monoclinic Ca3Co2Ti4O14 in C2/c by ML-r2SCAN+U → predicted least direct gap 2.3 eV
Rb12In3GaAs8 in Cmc21 by ML-hybrid DFT (HSE06) → predicted least direct gap 1.2 eV
orthorhombic LaGaSe3 in Pna2_1 by ML-DFT (r2SCAN) → predicted least direct gap 1.9 eV
monoclinic TlNaF6 in P2_1/c by ML-r2SCAN+U → predicted least direct gap 2.8 eV